At the ML-DFT (r2SCAN) level, trigonal Mg2Al2Te5 in P-3m1 shows a bulk modulus B of 24.0 GPa.
According to ML-DFT (r2SCAN), triclinic TaTlV2SiS5 in P1 has a bulk modulus B of 41.1 GPa.
At the ML-DFT (r2SCAN) level, hexagonal ScCo3Ni3Ge2As2 in P-6m2 shows a bulk modulus B of 167 GPa.
According to ML-DFT (r2SCAN), cubic Ba6Y3Tl2CrO18 in Fm-3m has a bulk modulus B of 126 GPa.
At the ML-DFT (PBEsol) level, rhombohedral Pr17Zr20N40 in R-3m shows a bulk modulus B of 183 GPa.
According to ML-r2SCAN+rVV10, triclinic CoSO3·5H2O in P1 has a bulk modulus B of 35.9 GPa.
At the ML-r2SCAN+rVV10 level, orthorhombic Ag2SrSiTe4 in Pnma shows a bulk modulus B of 35.2 GPa.
At the ML-DFT (r2SCAN) level, Sc2MnGe2 in P4/mbm shows a bulk modulus B of 92 GPa.